Estimates for ideal, clean interfaces

formula; functional; remark; work of separation [J/m²]
B2 PrMg(100)/cubic iridium triphosphide (100) interface; ML-estimated r2SCAN+rVV10; this method failed a lab check: work of separation; 3.36
nickel(001)/niobium pentoxide (100); ML-estimated r2SCAN+rVV10; this method failed a lab check: a work of adhesion's change between two substrates; 1.55
tetragonal Zr5Te4(110)/fcc rhodium(100) interface; ML-estimated r2SCAN+rVV10; -; 2.74
rock-salt indium monotelluride (100)/rhombohedral Sb2Te2Se(0001) interface; ML-estimated r2SCAN+rVV10; this method failed a lab check: work of separation; 0.28
rhombohedral RbDyS2(11-20)/hexagonal CaIn2P2(0001) interface; ML-estimated r2SCAN+rVV10; -; 1.09
hexagonal tantalum disilicide (10-10)/cubic potassium hexachloropalladate(IV) (110) interface; ML-estimated r2SCAN+rVV10; this method failed a lab check: work of separation; 2.04
cubic LaPt2(100)/hexagonal PtSb(10-10) interface; ML-estimated r2SCAN+rVV10; -; 2.48
P-62m Yb3Si5(10-11) on Cmc21 BaZnF4(010); ML-estimated r2SCAN+rVV10; this method failed a lab check: work of separation; 0.71
cubic V3Sb(110)/C40 niobium digermanide (10-10) interface; ML-estimated r2SCAN+rVV10; -; 5.14
La(111) on Ti-ended Ti3SiC2(0001) (312 MAX structure); ML-estimated r2SCAN+rVV10; this method has passed no lab check, and failed one on pairs that react; 2.63
tetragonal CoPt(001)/hexagonal molybdenum mononitride (11-20) interface; ML-estimated r2SCAN+rVV10; -; 3.92
orthorhombic Ru5Si3(010)/fcc nickel(100) interface; ML-estimated r2SCAN+rVV10; -; 4.3
B2 TbMg(110)/orthorhombic chromium monoboride (111) interface; ML-estimated r2SCAN+rVV10; -; 3.03
tetragonal Ta3B2(100)/rhombohedral copper indium oxide (01-12) interface; ML-estimated r2SCAN+rVV10; this method failed a lab check: work of separation; 3.19
tetragonal HfSiS(001)/hexagonal molybdenum mononitride (10-10) interface; ML-estimated r2SCAN+rVV10; -; 1.16
trigonal SrMg2N2(0001)/cubic germanium telluride (100) interface; ML-estimated r2SCAN+rVV10; -; 0.9
orthorhombic antimony selenide (100)/cubic cesium auride (100) interface; ML-estimated r2SCAN+rVV10; -; 0.44
cubic niobium-germanium(111)/tetragonal TiGa3(112) interface; ML-estimated r2SCAN+rVV10; -; 3.26
δ-Ni2Si(001)/rhombohedral manganese titanate (01-12) interface; ML-estimated r2SCAN+rVV10; this method failed a lab check: work of separation; 1.75
tetragonal Nb3Si2(110)/tetragonal Mo3B2(201) interface; ML-estimated r2SCAN+rVV10; -; 4.66
hexagonal scandium oxysulfide (0001)/trigonal SrZn2P2(0001) interface; ML-estimated r2SCAN+rVV10; -; 0.46
I4/mmm ZrAl3(101) on P63/mmc RhTe(10-10); ML-estimated r2SCAN+rVV10; -; 2.25
Pb(001) on VN(001) (rock salt structure); ML-estimated r2SCAN+rVV10; this method has passed no lab check, and failed one on pairs that react; 0.82
hexagonal titanium diboride (10-12)/B2 YAg(110) interface; ML-estimated r2SCAN+rVV10; -; 3.26
CsCl-type TmTl(110)/cubic iron(100) interface; ML-estimated r2SCAN+rVV10; -; 2.85